Values estimated by a neural network for known or invented materials (not calculations)

crystal & space group & theory & heat capacity per unit mass at constant volume and 298 K [J/g·K] \\
\hline
CeRh4Sb12 & P-1 & ML-r2SCAN & 0.204 \\
monoclinic Sn$_2$Te$_9$Mo$_6$ & C2/c & ML-r2SCAN & 0.205 \\